Predictions of a model fitted to DFT for materials that may not exist (not first-principles results)

ML-r2SCAN with HSE06 band edges gives Er at the Pd position in tantalum palladium selenide Ta2Pd3Se8 (space group Pbam, no. 55) (remark: further charges may be stable; 4f levels left out) a transition level above valence band (+1/0) of 0.88 eV.
ML-r2SCAN+rVV10 predicts that amorphous Ag11Si89 (remark: a learned potential made the glass) has a Young's modulus of 96 GPa.
ML-HSE06 predicts that the lead sulfide Pb5S6 (space group P2, no. 3) has an estimated band gap of 1.17 eV.
ML-HSE06 gives a missing Te atom in cesium lead telluride Cs2PbTe2 (space group P2_1/c, no. 14) (remark: further charges may be stable) a transition level above valence band (+1/0) of 0.85 eV.
ML-r2SCAN predicts that CdW on amorphous HfO2 (remark: a learned potential made the glass; this method failed a lab check) has an effective work function of 3.81 eV.
ML-HSE06 with spin–orbit coupling gives the MgS/Al0.1875Ga0.8125As0.8125P0.1875 heterojunction, strained to InP (001) (remark: this method failed a lab check) a hole barrier from the first layer into the second of -2.23 eV.
ML-r2SCAN gives a Ba2Sb2O5(011) slab (space group Pnma, no. 62) an ionization energy of 4.48 eV.
ML-r2SCAN gives amorphous W62Zn28N10 (remark: a learned potential made the glass; the modulus is about 15% above a fully relaxed glass's) a Young's modulus of 183 GPa.
ML-r2SCAN with HSE06 band edges gives C at the N position in lanthanum aluminum gallium nitride LaAl7GaN9 (space group P6_3mc, no. 186) (in the growth that favours it most) (remark: further charges may be stable) a formation energy with Fermi level in mid gap of 1.62 eV.
ML-r2SCAN gives a (131)-oriented surface of TaRe intermetallic (space group Cmmm, no. 65) a work function of 4.26 eV.
ML-r2SCAN predicts that Ra6Sr6Hf8Si9O46 (space group P1) has an electronic permittivity by r2SCAN of 3.50.
ML-r2SCAN predicts that a (102)-oriented surface of CaZrPt intermetallic (space group P4/nmm, no. 129) has a surface energy of 1.12 J/m².
ML-r2SCAN+rVV10 predicts that a silicon(IV) sulfide(010) slab (space group Ibam, no. 72) (from the bulk band edges) has an ionization energy of 6.44 eV.
ML-r2SCAN+rVV10 gives an Ag2HgSnSe2S2(010) slab (space group Pc, no. 7) a surface energy of 0.34 J/m².
ML-r2SCAN gives a dilute Ga solute in Sc (space group I4/mmm) a heat of solution from its element of -1.25 eV.
ML-r2SCAN gives Y4Sb3P (space group P2/m, no. 10) a mean linear thermal expansion at 300 K of 10.5 ppm/K.